Surrogate-model predictions

Task: estimate the ML-predicted HSE06 result for iron substituting for gallium paired with tantalum substituting for gallium in monoclinic Ga2O3.
Answer: binding energy of the complex (isolated defects minus complex) for neutral defects 0.72 eV

Task: estimate the estimated HSE06 result for selenium substituting for silicon paired with vanadium substituting for carbon in 4H-SiC (space group P6_3mc).
Answer: binding energy of the complex (isolated defects minus complex) for (Se_Si-vanadium_C) (q = +2) formed from Se_Si (q = +2) + vanadium_C (q = 0) 1.2 eV

Task: estimate the ML-predicted HSE06 result for calcium substituting for indium paired with lanthanum substituting for zinc in ZnGaInO4 (space group P2/m) (ordered alloy).
Answer: binding energy of the complex (isolated defects minus complex) for neutral defects 2.92 eV

Q: What does ML-predicted HSE06 give for substitutional platinum paired with an interstitial cobalt atom in diamond cubic Si (space group Fd-3m)?
A: The binding energy of the complex (isolated defects minus complex) for (Pt_Si-Co_i) (q = 0) formed from Pt_Si (q = -1) + Co_i (q = +1) is 0.99 eV.

Task: estimate the surrogate HSE06 result for sulfur substituting for oxygen paired with tin substituting for zinc in B4 ZnO.
Answer: binding energy of the complex (isolated defects minus complex) for Fermi level at the conduction band minimum -0.01 eV

Task: estimate the estimated HSE06 result for fluorine substituting for arsenic paired with an interstitial chlorine atom in zinc-blende GaAs (space group F-43m).
Answer: binding energy of the complex (isolated defects minus complex) for Fermi level at the valence band maximum 0.85 eV

Task: estimate the surrogate HSE06 result for copper substituting for indium paired with an interstitial sodium atom in zinc-blende InP (space group F-43m).
Answer: binding energy of the complex (isolated defects minus complex) for (Cu_In-Na_i) (q = -1) formed from Cu_In (q = -2) + Na_i (q = +1) 0.9 eV

Q: What does ML-estimated HSE06 give for niobium substituting for zinc paired with niobium substituting for zinc in zinc-blende ZnTe?
A: The binding energy of the complex (isolated defects minus complex) for neutral defects is 0.41 eV.

Q: What does ML-HSE06 give for an interstitial hydrogen atom paired with an interstitial oxygen atom in 2H-WS2 (space group P6_3/mmc)?
A: The binding energy of the complex (isolated defects minus complex) for Fermi level at the conduction band minimum is 0.84 eV.

Q: What does ML-estimated HSE06 give for lithium substituting for silicon paired with zirconium substituting for silicon in low quartz (SiO2)?
A: The binding energy of the complex (isolated defects minus complex) for (Li_Si-Zr_Si) (q = -1) formed from Li_Si (q = -1) + Zr_Si (q = 0) is 1.76 eV.

Task: estimate the ML-predicted HSE06 result for beryllium substituting for cerium paired with titanium substituting for cerium in ceria (CeO2).
Answer: binding energy of the complex (isolated defects minus complex) for Fermi level in the middle of the gap 0.47 eV

Task: estimate the estimated HSE06 result for chlorine substituting for nitrogen paired with a nitrogen vacancy defect in sinoite (Si2N2O).
Answer: binding energy of the complex (isolated defects minus complex) for neutral defects 1.99 eV

Task: estimate the ML-predicted HSE06 result for nitrogen substituting for oxygen paired with silicon substituting for oxygen in theta-Al2O3.
Answer: binding energy of the complex (isolated defects minus complex) for neutral defects 2.09 eV

Task: estimate the estimated HSE06 result for Na on Ca's site next to interstitial Co in CaF2 (space group Fm-3m).
Answer: binding energy of the complex (isolated defects minus complex) for (Na_Ca-Co_i) (q = -2) formed from Na_Ca (q = -1) + Co_i (q = -1) -0.23 eV

Q: What does estimated HSE06 give for bromine substituting for nitrogen paired with an interstitial chromium atom in hexagonal BN?
A: The binding energy of the complex (isolated defects minus complex) for (Br_N-Cr_i) (q = 0) formed from Br_N (q = 0) + Cr_i (q = 0) is 1.14 eV.

Task: estimate the surrogate HSE06 result for boron substituting for hafnium paired with a hafnium vacancy defect in polar orthorhombic HfO2 (space group Pca2_1).
Answer: binding energy of the complex (isolated defects minus complex) for neutral defects 1.37 eV